A fitted model's guesses for possibly hypothetical materials:

ML-GGA-PBEsol run on Sc2GaCo5NiSn in Fm-3m finished: bulk elastic modulus = 175 GPa
ML-r²SCAN run on Mg2BiTeIr12 in P3 finished: bulk elastic modulus = 219 GPa
ML-r²SCAN run on potassium fluorozirconate in R32 finished: bulk elastic modulus = 29.6 GPa
ML-r²SCAN run on Y9Zn2Ga5Cu9Ni3 in P2/m finished: bulk elastic modulus = 91 GPa
ML-r²SCAN+U run on BaHo8Mn2Co3O18 in Cc finished: bulk elastic modulus = 148 GPa
ML-r²SCAN+U run on CrHfTaO6 in Cc finished: bulk elastic modulus = 206 GPa
ML-r²SCAN run on La2Gd6Si3SnO4 in P21/c finished: bulk elastic modulus = 82 GPa
ML-r²SCAN+U run on LiV4IClF10 in Pmma finished: bulk elastic modulus = 44.4 GPa
ML-r²SCAN run on Ba3InNb2O9 in P-3m1 finished: bulk elastic modulus = 158 GPa
ML-r²SCAN run on ZrB in Pnma finished: bulk elastic modulus = 180 GPa
ML-r²SCAN+rVV10 run on AlSnSbTe in R3m finished: bulk elastic modulus = 30.0 GPa
ML-r²SCAN run on Mn7Zn15SbPd6Rh35 in Amm2 finished: bulk elastic modulus = 198 GPa
ML-r²SCAN run on Ba6Au2P in Pnnm finished: bulk elastic modulus = 14.9 GPa
ML-r²SCAN run on Ba3Lu2O6 in P42/ncm finished: bulk elastic modulus = 91 GPa
ML-r²SCAN run on Pd5Ag3 in Pbam finished: bulk elastic modulus = 150 GPa
ML-r²SCAN run on YCu3Ge2 in P-3m1 finished: bulk elastic modulus = 108 GPa